Surrogate-model predictions

When P-4m2 InGaSb2(001) [zincblende (100)] on Pmn21 Cu3AsS4(110) is calculated with estimated r2SCAN+rVV10, the work of separation is 0.63 J m-2.

When rhombohedral As(0001) on a rhombohedral ZnPdF6(0001) substrate is calculated with estimated r2SCAN+rVV10 (remark: this method failed a lab check: work of separation), the work of separation is 0.86 J m-2.

When orthorhombic YSi(010) on a trigonal La2O3(01-11) substrate is calculated with estimated r2SCAN+rVV10 (remark: this method failed a lab check: work of separation), the work of separation is 1.31 J m-2.

When hexagonal MnBi(10-10) on a L12 ThRh3(100) substrate is calculated with estimated r2SCAN+rVV10, the work of separation is 3.44 J m-2.

When P63/mmc Zr2InN(10-10) on Cmc21 MoP2(010) is calculated with estimated r2SCAN+rVV10, the work of separation is 2.36 J m-2.

When tetragonal CoPt(001) on a D0a TaNi3(010) substrate is calculated with estimated r2SCAN+rVV10, the work of separation is 4.65 J m-2.

When tetragonal PdHg(110) on a tetragonal ZnCN2(100) substrate is calculated with estimated r2SCAN+rVV10 (remark: this method failed a lab check: work of separation), the work of separation is 0.49 J m-2.

When cubic FeNi3(100) on a cubic HfW2(100) substrate is calculated with estimated r2SCAN+rVV10, the work of separation is 5.08 J m-2.